Properties predicted by machine learning for materials that may not exist:

crystal, symmetry, theory, heat of formation [eV per atom]
GeAlSn2Sb3, #47, ML-r2SCAN+rVV10, 0.04
Mg8Sn2Se5S5, R-3m, ML-DFT-r2SCAN, -1.35
Ca2Pt3CuAs4, P-4m2, ML-DFT-r2SCAN, -0.76
SiSb8Se4S7, Pmm2, ML-HSE06+D3, -0.23
Na6V2CuF14, #2, ML-r2SCAN+U, -2.98
CaCu5Ni4Ir3, #2, ML-DFT-r2SCAN, -0.04
Zr8C4N3, #166, ML-DFT-r2SCAN, -1.39
Mg13Al2In3Ga3O22, #139, ML-DFT-r2SCAN, -2.60
C9H19O5P, #2, ML-r2SCAN+rVV10, -0.49
Ca3La6Al6Fe7Cu2, #51, ML-DFT-r2SCAN, -0.16
C9H8IrO6, P21, ML-r2SCAN+rVV10, -0.48
Cs3Fe3(BO3)4, P-43m, ML-r2SCAN+U+rVV10, -2.23